Estimated by a model fitted to DFT

Compound  Space group  Case  Theory  Remark  Transition level below conduction band (+5/+4) [eV]
quartz (SiO2)  P3221  pair made of P incorporated on the O sublattice and Hf incorporated on the Si sublattice  surrogate HSE06 hybrid DFT  shallow levels aren't counted  7.42